Cs4GdUBr10Cl2 (No. 1) | ML-r2SCAN+U+rVV10 | hole mass 8.3 m_e
Rb7Ti3Mo2F24 (No. 13) | ML-r2SCAN+U | estimated band gap 1.15 eV